# Neural-network predictions for possibly hypothetical materials (not calculations)

[ML-DFT-r2SCAN] Nb₃O₇Br [#62]: hole eff. mass = 4.3 m0
[ML-r²SCAN+rVV10] Rb₂Cu₂Sn₆Ge₄O₁₃ [#2]: hole eff. mass = 2.58 m0
[ML-DFT-r2SCAN] Mg₄BeZn₁₁Te₇S₉ [#62]: hole eff. mass = 0.81 m0
[ML-r²SCAN+rVV10] NdP4S3Br3 [P21]: hole eff. mass = 3.16 m0
[ML-r²SCAN+U] Fr3Co5Si4Cl3O13 [P-1]: hole eff. mass = 13.4 m0
[ML-r²SCAN+rVV10] Cs₃HgCl₅ [#140]: hole eff. mass = 4.2 m0
[ML-r²SCAN+rVV10] BaGa₃PSeS₅ [#81]: hole eff. mass = 1.77 m0
[ML-DFT-r2SCAN] Ag₁₆Mg₇Ga₈SnF₅₆ [#12]: hole eff. mass = 20.7 m0
[ML-DFT-r2SCAN] Li₂TiSiO₅ [#129]: hole eff. mass = 1.82 m0
[ML-DFT-r2SCAN] Zr₂FeInO₆ [#201]: hole eff. mass = 9.4 m0
[ML-r²SCAN+rVV10] SrMgSe₂ [#166]: hole eff. mass = 0.77 m0
[ML-DFT-r2SCAN] Ba₆Mg₅Se₉O₂₇ [#2]: hole eff. mass = 11.3 m0
[ML-DFT-r2SCAN] Eu2Hf2O7 [Fd-3m]: hole eff. mass = 3.9 m0
[ML-r²SCAN+U] Sc₃V₂AuO₁₂ [#174]: hole eff. mass = 5.6 m0
[ML-HSE06 with spin-orbit coupling where it matters, averaged at 300 K, over all directions] NaHoBiSbSe₆ [#2]: HSE06 mean hole effective mass mh* = 0.79 m0
[ML-r²SCAN+U+rVV10] BiBrF₂ [#12]: hole eff. mass = 1.92 m0
[ML-r²SCAN+rVV10] C₁₂H₂₀N₄O₁₂As₄ [#2]: hole eff. mass = 7.9 m0
[ML-r²SCAN+rVV10] ScIn2GaS6 [Pmc21]: hole eff. mass = 1.95 m0
[ML-r²SCAN+rVV10] Ac₄SbSi₂O₈Br [#6]: hole eff. mass = 1.09 m0
[ML-DFT-r2SCAN] Cu₃O₂(PO₄) [#36]: hole eff. mass = 6.6 m0
[ML-HSE06 with spin-orbit coupling where it matters, averaged at 300 K, over all directions] CuSrAlTe3 [C2221], carriers: holes: HSE06 mean hole effective mass mh* = 0.56 m0
[ML-r²SCAN+rVV10] Cs₂PbHgCl₄ [#12]: hole eff. mass = 1.03 m0
[ML-r²SCAN+rVV10] CsAgI2 [P4/nmm]: hole eff. mass = 1.28 m0
[ML-r²SCAN+rVV10] NaAuGe₂Cl₆ [#205]: hole eff. mass = 8.2 m0